## BaCu2GeS4 (P3121)
ML-r2SCAN results
effective mass of holes: 1.3 m_e